Cu$_4$Pt$_{15}$Ta [P4/mmm]
functional: ML-DFT-r2SCAN
reflectance (λ = 550 nm): 67.6 %

GdRu$_2$Sb$_2$ [I4/mmm]
functional: ML-DFT-r2SCAN
reflectance (λ = 550 nm): 44.9 %

B$_4$Ti$_3$W [Pmmm]
functional: ML-DFT-r2SCAN
reflectance (λ = 550 nm): 50.3 %

Sc2NiGeC [P4/mmm]
functional: ML-DFT-r2SCAN
reflectance (λ = 550 nm): 48.9 %